ML-r2SCAN+D4 gives UO5Te(100) in P2_1/m, #11 an ionisation energy of 6.84 eV.
ML-HSE06 predicts that Mg at the Al position in ordered In0.2Al0.8Sb in Imm2, #44 (remark: further charges may be stable) has a (0/-) level relative to the valence band maximum of 0.03 eV.
ML-r2SCAN gives TaPd2/3C-SiC(001) an interfacial energy of 1.38 J/m^2.
ML-r2SCAN+U and HSE06 gives CuCo3NbNa3O8 in Pbca, #61 a high-frequency relative permittivity of 4.04.
ML-r2SCAN+rVV10 with HSE06 band edges predicts that the tin(101)–monolayer lead iodide interface (remark: this method failed a lab check) has an n-type SBH of -0.08 eV.
ML-r2SCAN+rVV10 predicts that the tantalum carbide (100)–monolayer bismuth selenide interface has a rigid work of separation of 0.73 J/m^2.
ML-r2SCAN+rVV10 predicts that Ru(0001) on TiSi-ended Ti5Si3(0001) (Mn5Si3 structure) (remark: this method failed a lab check) has a work of separation of 4.69 J/m^2.
ML-r2SCAN gives glassy Si0.57Sc0.32Sr0.11O1.73 (remark: a learned potential made the glass) a formation energy of -3.21 eV atom⁻¹.
ML-r2SCAN predicts that SnRbF3 in Pnma, #62 has a shear modulus of elasticity of 8.7 GPa.
ML-r2SCAN predicts that Sn2Sc15Cu2Al(001) in C2/m, #12 has a work function of 3.48 eV.
ML-r2SCAN gives Ti6C4Sb3 in P-6m2 an enthalpy of formation of -0.77 eV atom⁻¹.
ML-r2SCAN+rVV10 with HSE06 band edges predicts that Si at the Ga position in AlGaK2S4 in I-4, #82 (in the growth that favours it most) (remark: further charges may be stable) has a formation energy ΔEf with the Fermi level at the center of the bandgap of 0.40 eV.
ML-HSE06 gives glassy SiLaMgTiOxNy (Si:La:Mg:Ti = 39:35:20:6, O:N = 77:23) (remark: a learned potential made the glass) a predicted bandgap with tail states of 3.90 eV.
ML-r2SCAN+rVV10 gives NiGeTe in Pca2_1, #29 (remark: without LO-TO splitting) a highest optical phonon frequency at Γ of 249 1/cm.
ML-r2SCAN gives Au4CuHf in C2/m, #12 a free-carrier plasma frequency of 4.93 eV.
ML-HSE06 predicts that Mg at the Na position in Mo3Na2S4 in P-1, #2 (remark: further charges may be stable) has a (+/0) level relative to the valence band maximum of 1.77 eV.
ML-r2SCAN predicts that Sr3LaCu4O8 in Pmc21 has a static dielectric constant κ of 16.2.
ML-r2SCAN and HSE06 gives Ho9MgGa3S19 in P63 a static dielectric constant κ of 16.1.
ML-r2SCAN+U predicts that Ru2MnBa3O9 in P-3m1, #164 has a me* of 4.1 m_e.
ML-r2SCAN+rVV10 gives glassy SiYZnOxNy (Si:Y:Zn = 58:23:19, O:N = 77:23) (remark: a learned potential made the glass) an E-modulus of 107 GPa.
ML-r2SCAN+rVV10 with HSE06 band edges gives copper(001) deposited on lanthanum oxide (0001) an n-type SBH of 2.04 eV.
ML-r2SCAN+rVV10 gives Hf2Y6Rb3K3S16(100) in P1, #1 an ionisation energy of 4.15 eV.
ML-r2SCAN+rVV10 gives Sr2La14Al4O5Te2 in Immm a predicted band gap of 0.00 eV.
ML-r2SCAN gives Tl3Si26(0001) in P-3m1, #164 a work function of 3.67 eV.